Task: estimate the ML-r2SCAN+rVV10 result for the Pt(111)–Ta<sub>2</sub>C(01−12) interface (remark: this method failed a lab check).
Answer: work of separation 4.9 J/m²

Q: What does ML-r2SCAN+rVV10 give for the AgMg(110)–YVO<sub>4</sub>(100) interface (remark: this method failed a lab check)?
A: The work of separation is 0.9 J/m².

Q: What does ML-r2SCAN+rVV10 give for the Pt(001)–SrF<sub>2</sub>(111) interface (remark: this method failed a lab check)?
A: The work of separation is 0.6 J/m².

Task: estimate the ML-r2SCAN+rVV10 result for the Al(111)–WSi-ended W<sub>5</sub>Si<sub>3</sub>(110) interface (remark: this method failed a lab check).
Answer: work of separation 3.5 J/m²

Q: What does ML-r2SCAN+rVV10 give for Ti(0001) on TiSi2(111) (C49 structure) (remark: this method failed a lab check)?
A: The work of separation is 4.2 J/m².

Task: estimate the ML-r2SCAN+rVV10 result for the Ru(0001)–MoB<sub>2</sub>(01−12) interface (remark: this method failed a lab check).
Answer: work of separation 4.3 J/m²

Q: What does ML-r2SCAN+rVV10 give for Pt(001) on Ni2Si(101) (Co2Si structure) (remark: this method failed a lab check)?
A: The work of separation is 4.4 J/m².

Q: What does ML-r2SCAN+rVV10 give for the AgMg(110)–anatase-type TiO<sub>2</sub>(101) interface (remark: this method failed a lab check)?
A: The work of separation is 1.1 J/m².

Task: estimate the ML-r2SCAN+rVV10 result for the Zn(0001)–YB-ended YB<sub>2</sub>(11−21) interface (remark: this method failed a lab check).
Answer: work of separation 2.1 J/m²

Q: What does ML-r2SCAN+rVV10 give for the Y(0001)–Mg-ended KMgF<sub>3</sub>(001) interface (remark: this method failed a lab check)?
A: The work of separation is 0.8 J/m².

Task: estimate the ML-r2SCAN+rVV10 result for the RuAl(110)–Ta-ended TaB<sub>2</sub>(0001) interface (remark: this method failed a lab check).
Answer: work of separation 5.4 J/m²

Task: estimate the ML-r2SCAN+rVV10 result for W(110) on GaPO4(01−12) (berlinite structure) (remark: this method failed a lab check).
Answer: work of separation 1.8 J/m²

Q: What does ML-r2SCAN+rVV10 give for the Pb(001)–CaWO<sub>4</sub>(001) interface (remark: this method failed a lab check)?
A: The work of separation is 0.3 J/m².

Task: estimate the ML-r2SCAN+rVV10 result for the Bi(0001)–zinc blende-type BN(110) interface (remark: this method failed a lab check).
Answer: work of separation 0.3 J/m²

Q: What does ML-r2SCAN+rVV10 give for the Ag(111)–Mo<sub>5</sub>Si<sub>3</sub>(101) interface (remark: this method failed a lab check)?
A: The work of separation is 2.5 J/m².

Task: estimate the ML-r2SCAN+rVV10 result for the Na(110)–La-ended La<sub>2</sub>SiO<sub>5</sub>(010) interface (remark: this method failed a lab check).
Answer: work of separation 0.6 J/m²